# Output of a DFT surrogate for materials that may not exist (not simulated directly)

## SrTiO3/LaAl0.5Sc0.5O3 on Ba0.5Sr0.5HfO3(001)
an ML model of a dielectric-dependent hybrid + spin-orbit coupling results
remark: this method failed a lab check
valence-band offset (SrTiO<sub>3</sub> minus LaAl<sub>0.5</sub>Sc<sub>0.5</sub>O<sub>3</sub>): 0.50 eV

## In (#194), dilute Al dopant
ML-r2SCAN meta-GGA results
E<sub>sol</sub> relative to the pure solute element: 0.54 eV

## LiCa<sub>2</sub>IO<sub>6</sub> (#14)
ML-r2SCANh results
static dielectric constant ε<sub>0</sub>: 12.6

## In0.8125Al0.1875As/InAs0.6875P0.3125 on InP(001)
ML-HSE06 + spin-orbit coupling results
remark: this method failed a lab check
conduction-band offset (InAs<sub>0.6875</sub>P<sub>0.3125</sub> minus In<sub>0.8125</sub>Al<sub>0.1875</sub>As): -0.12 eV

## YIn<sub>3</sub>O<sub>6</sub> (#148), (10-10) facet, from the bulk band edges
ML-HSE06 hybrid DFT results
ionization potential: 6.81 eV

## NbCo2B (P21/c)
ML-r2SCAN meta-GGA results
shear modulus of elasticity: 143 GPa

## LiCuAl2S4 (Pc), (010) surface
ML-r2SCAN meta-GGA results
surface energy σ: 0.59 J/m²

## Mg<sub>3</sub>Mn<sub>2</sub>Ni<sub>4</sub>O<sub>12</sub> (#2)
ML-r2SCAN+U results
average linear thermal expansion coefficient at 300 K: 7.2 10⁻⁶/K